Estimates from a network trained on simulations (not simulated directly)

Crystal & Symmetry & Functional & Refractive index \\
\hline
monoclinic YIrF7 & P2_1/c, no. 14 & ML-r²SCAN & 1.67 \\
trigonal Ca4Ta2O9 & P-3c1, no. 165 & ML-r2SCANh, of the electrons alone, at long wavelengths & 1.86 \\
tetragonal EuVO4 & I4_1md, no. 109 & ML-HSE06 & 2.10 \\
orthorhombic Gd(OH)S & Pnma, no. 62 & ML-r2SCAN, of the electrons alone, at long wavelengths & 2.19 \\
monoclinic NaSrAuSe2 & P2/c, no. 13 & ML-HSE06 & 2.19 \\
CaCoTeO6 & Cc & ML-r2SCAN+U and HSE06 & 2.07 \\
monoclinic K3Sr2RuO6 & Cc, no. 9 & ML-r2SCANh, of the electrons alone, at long wavelengths & 1.90 \\
tetragonal Zr3SnO8 & I-42m, no. 121 & ML-r2SCAN, of the electrons alone, at long wavelengths & 2.23 \\
pyrochlore Cd2Sb2O7 & - & ML-r²SCAN & 2.07 \\
orthorhombic RbErSiS4 & Cmc2_1, no. 36 & ML-r2SCAN and r2SCAN+rVV10 & 2.07 \\
BaAg2GeSeS3 & Fddd & ML-r2SCAN and r2SCAN+rVV10 & 2.46 \\
cubic HfMo2O8 & P2_13, no. 198 & ML-r2SCANh, of the electrons alone, at long wavelengths & 1.84 \\
Cr3Mo3AuN8 & Pa-3 & ML-r²SCAN & 4.48 \\
orthorhombic Ca2Ta2PbO8 & Pna2_1, no. 33 & ML-r²SCAN & 2.15 \\
orthorhombic ordered Hf0.5Ti0.5O2 & P2_12_12, no. 18 & ML-HSE06, of the electrons alone, at long wavelengths & 2.24 \\
layered perovskite BaLa4Ti4O15 & - & ML-r2SCAN, of the electrons alone, at long wavelengths & 2.33 \\
Bi2O2(SeO3) & Aem2 & ML-HSE06 & 2.13 \\
tetragonal Ag2LaNb2O7Cl & P4/mmm, no. 123 & ML-HSE06 & 2.15 \\
orthorhombic GdCoO3 & Pnma, no. 62 & ML-HSE06 & 2.39 \\
LiCaS8F4 & P-1 & ML-r²SCAN & 1.98 \\
orthorhombic BaRaV4Cd2O14 & Pnma, no. 62 & ML-HSE06 & 1.89 \\
triclinic FrIn3Cr2O8(OH)6 & P-1, no. 2 & ML-r²SCAN & 1.80 \\
monoclinic Ca2NbZn14P23 & C2/m, no. 12 & ML-r2SCAN, of the electrons alone, at long wavelengths & 3.56 \\
tetragonal ZnNi2F6 & P4_2/mnm, no. 136 & ML-r2SCAN+U and HSE06 & 1.547 \\